Rough figures, taken from calculations and perturbed at random

| formula | symmetry | case | theory | remark | result |
|---|---|---|---|---|---|
| wurtzite GaN | P63mc | scandium in place of one gallium atom paired with tin replacing a gallium atom | approximate HSE06 | - | binding energy for E_F pinned at mid-gap 0.36 eV |
| silicon | - | Na atom at an interstitial site beside C on the Si site | approximate HSE06 | the host may rearrange around C_Si–Na_i(-1) | binding energy with the Fermi level at the conduction band's bottom 0.18 eV |
| wurtzite AlN | P63mc | Ga on Al's site next to Li on Al's site | approximate HSE06 | - | binding energy for Ga_Al(0) + Li_Al(+1) → Ga_Al–Li_Al(+1) 0 eV |
| monoclinic HfO2 | - | Ba on Hf's site next to S on O's site | approximate HSE06 | - | pair binding energy (Ba_Hf(-2) + S_O(0) → Ba_Hf–S_O(-2)) 0.5 eV |